Estimated by a model fitted to DFT

ML-predicted HSE06 gives a pair made of a Mn interstitial and an O interstitial in cubic BAs a binding energy (positive if they attract) (between neutral defects) of 0.49 eV. ML-HSE06 predicts that Fe on Al's site next to Si on Al's site in zinc-blende AlAs in F-43m has a binding energy (positive if they attract) (Fe_Al(-1) + Si_Al(+1) → Fe_Al–Si_Al(0)) of 0.44 eV. ML-predicted HSE06 gives Mg on Al's site next to interstitial C in alpha-Al2O3 in R-3c a binding energy (positive if they attract) (Mg_Al(-1) + C_i(0) → Mg_Al–C_i(-1)) of 0.33 eV. ML-predicted HSE06 gives a pair made of a Ge atom occupying an In lattice site and a S atom occupying an O lattice site in bixbyite In2O3 a binding energy (positive if they attract) (between neutral defects) of 0.36 eV. ML-HSE06 gives B on Zr's site next to Sc on Hf's site in HfZrO4 in Pc (an ordered alloy) a binding energy (positive if they attract) (B_Zr(0) + Sc_Hf(0) → B_Zr–Sc_Hf(0)) of 1.12 eV. estimated HSE06 gives a pair made of a W atom occupying a Mo lattice site and a W atom occupying a Mo lattice site in 2H-MoS2 a binding energy (positive if they attract) (Fermi level at the conduction band's bottom) of -0.17 eV. ML-predicted HSE06 predicts that a pair made of an O vacancy defect and a Zr vacancy defect in monoclinic ZrO2 in P21/c has a binding energy (positive if they attract) (v_O(+1) + v_Zr(-4) → v_O–v_Zr(-3)) of 1.76 eV. estimated HSE06 gives a pair made of a S atom occupying an O lattice site and a H interstitial in argutite (GeO2) a binding energy (positive if they attract) (S_O(+4) + H_i(+1) → S_O–H_i(+5)) of -0.93 eV. ML-HSE06 gives a pair made of a Fe atom occupying an Al lattice site and interstitial N in wurtzite AlN in P63mc a binding energy (positive if they attract) (Fe_Al(0) + N_i(0) → Fe_Al–N_i(0)) of 1.14 eV. ML-predicted HSE06 gives P on Ga's site next to interstitial Be in wurtzite GaN in P63mc a binding energy (positive if they attract) (P_Ga(0) + Be_i(+2) + 2 e⁻ → P_Ga–Be_i(0)) of 1.6 eV. ML-predicted HSE06 predicts that Hf on Mg's site next to Y on Mg's site in MgO in Fm-3m has a binding energy (positive if they attract) (Hf_Mg(+2) + Y_Mg(+1) → Hf_Mg–Y_Mg(+3)) of -0.86 eV. ML-HSE06 gives a pair made of a Mo atom occupying a Ga lattice site and a Si atom occupying an O lattice site in β-Ga2O3 in C2/m a binding energy (positive if they attract) (Mo_Ga(0) + Si_O(0) → Mo_Ga–Si_O(0)) of 1.16 eV. ML-HSE06 gives a pair made of a Be atom occupying a B lattice site and a Sc atom occupying a B lattice site in hexagonal BN a binding energy (positive if they attract) (Be_B(0) + Sc_B(+1) → Be_B–Sc_B(+1)) of 1.3 eV. ML-predicted HSE06 predicts that a pair made of a S atom occupying an O lattice site and a W atom occupying a Be lattice site in wurtzite BeO has a binding energy (positive if they attract) (S_O(0) + W_Be(+3) → S_O–W_Be(+3)) of 0.6 eV. ML-HSE06 gives Be on Ce's site next to N on O's site in ceria (CeO2) in Fm-3m a binding energy (positive if they attract) (Fermi level at mid-gap) of 2.39 eV. ML-predicted HSE06 gives a pair made of a Ca atom occupying a Hf lattice site and a Na atom occupying a Hf lattice site in baddeleyite-type HfO2 a binding energy (positive if they attract) (Fermi level at the host's own trapped hole's level) of 0.51 eV. ML-estimated HSE06 gives Pd on C's site next to Pd on C's site in 4H-SiC in P63mc a binding energy (positive if they attract) (Pd_C(-1) + Pd_C(-1) → Pd_C–Pd_C(-2)) of 0.72 eV. ML-estimated HSE06 predicts that C on O's site next to Fe on La's site in hexagonal La2O3 in P-3m1 has a binding energy (positive if they attract) (Fermi level at the conduction band's bottom) of -0.34 eV. ML-estimated HSE06 gives a pair made of a B atom occupying a Hf lattice site and a Na atom occupying a Hf lattice site in tetragonal HfSiO4 in I41/amd a binding energy (positive if they attract) (Fermi level at the conduction band's bottom) of -1.86 eV. surrogate HSE06 gives Sr on Si's site next to interstitial O in α-quartz SiO2 in P3221 a binding energy (positive if they attract) (Sr_Si(-2) + O_i(0) → Sr_Si–O_i(-2)) of 1.11 eV. estimated HSE06 predicts that In on Zn's site next to interstitial Cl in wurtzite ZnO in P63mc has a binding energy (positive if they attract) (In_Zn(+1) + Cl_i(+1) → In_Zn–Cl_i(+2)) of -0.57 eV. estimated HSE06 gives a pair made of a Cu atom occupying a Sc lattice site and a Sc vacancy defect in C-type Sc2O3 a binding energy (positive if they attract) (Cu_Sc(-1) + v_Sc(-3) → Cu_Sc–v_Sc(-4)) of -0.14 eV. ML-estimated HSE06 gives a pair made of a Sb atom occupying a Ti lattice site and an Y atom occupying a Ti lattice site in anatase TiO2 in I41/amd a binding energy (positive if they attract) (between neutral defects) of 2.77 eV. estimated HSE06 predicts that a pair made of a Sc atom occupying a Cd lattice site and a Cl interstitial in zinc-blende CdTe in F-43m has a binding energy (positive if they attract) (between neutral defects) of 1.54 eV. ML-estimated HSE06 predicts that a pair made of a monovacancy and a Cr interstitial in diamond cubic Si in Fd-3m has a binding energy (positive if they attract) (v_Si(0) + Cr_i(+1) → v_Si–Cr_i(+1)) of 2 eV. estimated HSE06 predicts that Zn on Ca's site next to interstitial Cu in CaF2 in Fm-3m has a binding energy (positive if they attract) (Zn_Ca(-2) + Cu_i(-1) → Zn_Ca–Cu_i(-3)) of 0.13 eV. estimated HSE06 predicts that a pair made of a C atom occupying a N lattice site and a Mn interstitial in orthorhombic Si2N2O in Cmc21 has a binding energy (positive if they attract) (C_N(-1) + Mn_i(+1) → C_N–Mn_i(0)) of 1.73 eV. estimated HSE06 gives a pair made of a Mn atom occupying a Zn lattice site and a Fe interstitial in cubic ZnSe a binding energy (positive if they attract) (between neutral defects) of 0.58 eV. ML-HSE06 gives a pair made of a F atom occupying a Sb lattice site and a H interstitial in zinc-blende GaSb a binding energy (positive if they attract) (F_Sb(0) + H_i(-1) → F_Sb–H_i(-1)) of 1.53 eV.